Machine-learning estimates (not calculations)

According to ML-r²SCAN, quasi-harmonic to first order, orthorhombic Ta$_{2}$WSi$_{2}$N$_{6}$ (#63) has a mean linear thermal expansion at 300 K by r2SCAN of 4.1 10⁻⁶/K.
At the ML-r²SCAN, quasi-harmonic to first order level, TiInFeGeN2O4 (Cm) shows a mean linear thermal expansion at 300 K by r2SCAN of 4.9 10⁻⁶/K.
According to ML-r²SCAN, quasi-harmonic to first order, monoclinic Y$_{2}$Ni$_{2}$Al (#15) has a mean linear thermal expansion at 300 K by r2SCAN of 11.2 10⁻⁶/K.
According to ML-r²SCAN, quasi-harmonic to first order, triclinic Ti$_{4}$Fe$_{2}$C$_{5}$ (#2) has a mean linear thermal expansion at 300 K by r2SCAN of 6.4 10⁻⁶/K.
According to ML-r2SCAN, orthorhombic Mn$_{4}$N (#64) has a mean linear thermal expansion at 300 K of 12.1 ppm/K.
At the ML-r²SCAN, quasi-harmonic to first order level, TmHfN2 (Fd-3m) shows a mean linear thermal expansion at 300 K by r2SCAN of 6.5 10⁻⁶/K.
At the ML-r²SCAN, quasi-harmonic to first order level, orthorhombic Mg$_{2}$MnO$_{5}$(OH) (#31) shows a mean linear thermal expansion at 300 K by r2SCAN of 11.2 10⁻⁶/K.
According to ML-r²SCAN, quasi-harmonic to first order, tetragonal Mn$_{3}$Pt$_{4}$Ga (#139) has a mean linear thermal expansion at 300 K by r2SCAN of 11.1 10⁻⁶/K.
According to ML-r2SCAN, tetragonal YPd$_{4}$Se$_{2}$ (#136) has a mean linear thermal expansion at 300 K of 14.2 ppm/K.
According to ML-r²SCAN, quasi-harmonic to first order, triclinic ScFe$_{7}$As$_{8}$O$_{32}$ (#2) has a mean linear thermal expansion at 300 K by r2SCAN of 6.4 10⁻⁶/K.
According to ML-r2SCAN, tetragonal La$_{4}$AsS$_{3}$ (#139) has a mean linear thermal expansion at 300 K of 10.3 ppm/K.
According to ML-r2SCAN, alphaII-VO(PO$_{4}$) has a mean linear thermal expansion at 300 K of 14.3 ppm/K.
At the ML-r²SCAN+rVV10, quasi-harmonic to first order level, hexagonal Li$_{26}$AgMg$_{9}$ (#193) shows a mean linear thermal expansion at 300 K by r2SCAN of 27.0 10⁻⁶/K.
At the ML-r2SCAN level, Zr2CAs (P63/mmc) shows a mean linear thermal expansion at 300 K of 7.5 ppm/K.
According to ML-r2SCAN, rhombohedral GeC (#160) has a mean linear thermal expansion at 300 K of 3.1 ppm/K.
According to ML-r²SCAN+U, trigonal MnSi$_{2}$B$_{2}$O$_{8}$ (#147) has a mean linear thermal expansion at 300 K of 5.0 ppm/K.
At the ML-r²SCAN+rVV10, quasi-harmonic to first order level, PbGd4Se3 (I4/mmm) shows a mean linear thermal expansion at 300 K by r2SCAN of 11.6 10⁻⁶/K.
At the ML-r2SCAN level, triclinic ordered Ba$_{3.5}$Ca$_{0.5}$GdDy$_{7}$O$_{16}$ (#2) shows a mean linear thermal expansion at 300 K of 8.4 ppm/K.
At the ML-r2SCAN level, tetragonal SrCuO$_{2}$ (#123) shows a mean linear thermal expansion at 300 K of 13.2 ppm/K.
At the ML-r²SCAN+rVV10, quasi-harmonic to first order level, orthorhombic ordered In$_{0.75}$Ga$_{0.25}$Sb$_{0.5}$As$_{0.5}$ (#58) shows a mean linear thermal expansion at 300 K by r2SCAN of 6.2 10⁻⁶/K.
According to ML-r2SCAN, cubic CrZn (#225) has a mean linear thermal expansion at 300 K of 16.3 ppm/K.
At the ML-r²SCAN, quasi-harmonic to first order level, orthorhombic Ti$_{2}$S (#58) shows a mean linear thermal expansion at 300 K by r2SCAN of 9.2 10⁻⁶/K.
At the ML-r²SCAN, quasi-harmonic to first order level, monoclinic TbTiVN$_{4}$ (#14) shows a mean linear thermal expansion at 300 K by r2SCAN of 6.7 10⁻⁶/K.
At the ML-r²SCAN, quasi-harmonic to first order level, tetragonal TaPd$_{6}$Ga (#123) shows a mean linear thermal expansion at 300 K by r2SCAN of 11.4 10⁻⁶/K.
According to ML-r2SCAN, orthorhombic Ho$_{2}$ZnS$_{4}$ (#62) has a mean linear thermal expansion at 300 K of 7.2 ppm/K.
According to ML-r²SCAN, quasi-harmonic to first order, cubic Mo$_{4}$Si$_{23}$ (#223) has a mean linear thermal expansion at 300 K by r2SCAN of 5.8 10⁻⁶/K.
At the ML-r²SCAN, quasi-harmonic to first order level, orthorhombic La$_{3}$Ge (#62) shows a mean linear thermal expansion at 300 K by r2SCAN of 12.1 10⁻⁶/K.
According to ML-r²SCAN, quasi-harmonic to first order, rhombohedral RaNi$_{4}$O$_{8}$ (#166) has a mean linear thermal expansion at 300 K by r2SCAN of 6.0 10⁻⁶/K.
At the ML-r2SCAN level, orthorhombic La$_{2}$Zr$_{3}$Mn$_{3}$Cr$_{2}$Bi$_{5}$ (#62) shows a mean linear thermal expansion at 300 K of 13.2 ppm/K.
At the ML-r2SCAN level, Zr15GeO32 (P1) shows a mean linear thermal expansion at 300 K of 7.2 ppm/K.
According to ML-r²SCAN, quasi-harmonic to first order, orthorhombic MnAl$_{2}$GaB$_{17}$ (#62) has a mean linear thermal expansion at 300 K by r2SCAN of 6.2 10⁻⁶/K.
According to ML-r²SCAN, quasi-harmonic to first order, BaSrAu2Sb2 (R-3m) has a mean linear thermal expansion at 300 K by r2SCAN of 15.5 10⁻⁶/K.